Learned estimates of DFT results for materials that may not exist:

At the ML-r2SCAN+rVV10 level, C6H17Cl2Br3O5Pt (P-1) shows a m_h* of 12 m_e. At the ML-DFT (r2SCAN) level, Ti6Pd5Au (Cmmm) shows a plasma frequency of 4.6 eV. At the ML-r2SCAN+rVV10 level, amorphous Ga45S48Se7 (remark: a learned potential made the glass) shows a density (d) of 3.8 g/cm^3. At the ML-r2SCAN+rVV10 level, melt-quenched amorphous hafnium zirconium lanthanum oxynitride (Hf0.39Zr0.36La0.25O0.786N0.726) (remark: a learned potential made the glass) shows an energy of formation of -2.7 eV/atom. At the ML-DFT (r2SCAN) level, cubic PaCsO3 (Pm-3m, No. 221) shows an incompressibility of 141 GPa. At the ML-DFT (r2SCAN) level, tetragonal PbRb2CsF7 (P4/mbm, No. 127) shows a shear modulus G of 12 GPa. At the ML-HSE06 + spin-orbit coupling level, In0.125Ga0.875As/Zn0.875Mg0.125Se on Ge(110) (remark: this method failed a lab check) shows a conduction band offset of the second layer with respect to the first layer of 0.2 eV. At the ML model of the study of a defect (r2SCAN, against HSE06's band edges) level, an oxygen substitutional on sulfur in 2H β-CuSCN (remark: further charges may be stable) shows a defect formation energy for a midgap Fermi level, minimized over the allowed atomic chemical potentials of 0.6 eV. According to ML-DFT (r2SCAN), the neutral tellurium vacancy in tetragonal SnSc5Te4 (I4/m, No. 87) (in the tellurium-rich limit) has an energy of formation of 3.7 eV. According to ML-DFT (r2SCAN), monoclinic Zn3Na3K3TeO8 (Pc, No. 7) has an incompressibility of 59 GPa. According to ML-DFT (r2SCAN), cubic Al5Y3O12 (Ia-3d, No. 230) has an α_V/3 at room temperature of 7 10⁻⁶/K. At the ML-DFT (r2SCAN) level, amorphous Sn43Ga30In27 oxide (remark: a learned potential made the glass) shows a static dielectric constant of 14. According to ML-r2SCAN+U, monoclinic V2MnSr9B3O22 (Cc, No. 9) has an incompressibility of 73 GPa. According to ML-DFT (r2SCAN), a (110)-oriented cubic ZnLa11Si9 surface (Im-3m, No. 229) has a vacuum work function of 3.1 eV. According to ML-DFT (r2SCAN), a (110)-oriented monoclinic Zn8HgNi7O16 surface (Cm, No. 8) has a surface energy of 1.1 J/m2. At the ML-DFT (r2SCAN) level, RbTaWO6 (Pnma) shows an estimated band gap of 3.3 eV. At the ML-r2SCAN+rVV10 level, SrZn2P2(0001) on a NbB2(10-11) substrate (remark: this method failed a lab check) shows an ideal work of separation (W_sep) of 1.4 J/m2. At the ML-hybrid DFT (HSE06) level, hexagonal Pd2Co4CuTe12 (P-62c, No. 190) shows an estimated band gap of 0.0 eV. At the ML-DFT (r2SCAN) level, orthorhombic HfCuLuO4 (Imm2, No. 44) shows an incompressibility of 143 GPa. According to ML-DFT (r2SCAN), TaMn on amorphous HfO2 (remark: a learned potential made the glass) has a work of separation W_sep without relaxation of 3.2 J/m2. At the ML-r2SCAN+rVV10 with HSE06 band edges level, BiOCl(001) grown on ZnGeN2(010) shows a valence band offset of the film with respect to the substrate of -1.7 eV. At the ML-DFT (r2SCAN) level, monoclinic Ga6Sr7Na2F34 (C2/m, No. 12) shows a m_e* of 0.6 m_e. At the ML-hybrid DFT (HSE06) level, triclinic Mg2P2TeO9 (P-1, No. 2) shows an estimated band gap of 5.2 eV. At the ML-r2SCAN+rVV10 level, K3Y3US8 (R-3m) shows a m_e* of 4 m_e.